Surrogate-model predictions

cubic barium telluride (100)/rhombohedral RbDyS₂(0001)
functional: ML-predicted r2SCAN+rVV10
work of separation: 0.16 J/m²